Machine-learning estimates, not calculations

estimated r2SCAN predicts that migration of the Pt interstitial in zinc-blende ZnS (1+ charge state) has a migration barrier of 0.47 eV.
estimated HSE06 gives migration of the Ta interstitial in bixbyite indium(III) oxide (3+ charge state) a migration barrier of 1.89 eV.
ML-HSE06 gives Li on Zn's site next to Se on O's site in wurtzite ZnO (P63mc) an E_bind ((Li_Zn–Se_O)⁰ from Li_Zn⁻¹ + Se_O⁺¹, energy released on pairing) of 1.17 eV.
surrogate HSE06 predicts that Cu migration by the interstitial mechanism in GeO2 (P3121) (α-quartz, charge 0) has a migration barrier of 0.25 eV.
ML-HSE06 predicts that the Cd-Mo pair (Cd_Zn–Mo_Zn) in ZnSe (zinc selenide) (remark: shallow levels aren't counted) has a (0/-1) defect level above the top of the valence band of 2.41 eV.
ML-predicted HSE06 predicts that the Mo-P pair (Mo_B–P_B) in BN (boron nitride) (F-43m, cubic) has an E_bind ((Mo_B–P_B)⁺³ from Mo_B⁺¹ + P_B⁺², energy released on pairing) of -1.18 eV.
ML-predicted HSE06 gives the I-Sc pair (I_P–Sc_Ga) in GaP (gallium phosphide) an E_bind ((I_P–Sc_Ga)⁺² from I_P⁺² + Sc_Ga⁰, energy released on pairing) of 0.19 eV.
ML-HSE06 gives the Al-Mn pair (Al_Ti–Mn_i) in rutile titanium dioxide (P42/mnm, tetragonal) an E_bind (neutral pair from neutral constituents, energy released on pairing) of 2.8 eV.
ML-HSE06 predicts that P on O's site next to interstitial N in HfSiO4 (I41/amd) has an E_bind ((P_O–N_i)⁺⁶ from P_O⁺⁵ + N_i⁺¹, energy released on pairing) of 1.67 eV.
surrogate HSE06 predicts that the Si-vacancy pair (Si_Cu–V_Cu) in cuprite copper(I) oxide has an E_bind ((Si_Cu–V_Cu)⁰ from Si_Cu⁺¹ + V_Cu⁻¹, energy released on pairing) of 0.88 eV.
ML-estimated r2SCAN gives V_Cd-mediated Sr_Cd diffusion in CdTe (cadmium telluride) (2- charge state) a migration barrier of 1.52 eV.
ML-HSE06 gives the Na-vacancy pair (Na_In–V_In) in InP (indium phosphide) an E_bind ((Na_In–V_In)⁰ from Na_In⁰ + V_In⁰, energy released on pairing) of 1.48 eV.